Predictions of a model fitted to DFT for known or invented materials

We ran ML-r2SCAN+rVV10 on AgInMg₂S₄ (010) in Pmn2₁, orthorhombic and found that its ionization energy is 6.31 eV.

When O₇Sb₃V (11̄1) in P1̄, triclinic is calculated with ML-r2SCAN+rVV10, the ionization energy is 6.20 eV.

We ran ML-r2SCAN on the (001) surface of LiCa2YSe4 in P2/m and found that its ionization energy is 4.76 eV.

When Na₅S₄Y (011) in Immm, orthorhombic is calculated with ML-r2SCAN, the ionization energy is 4.19 eV.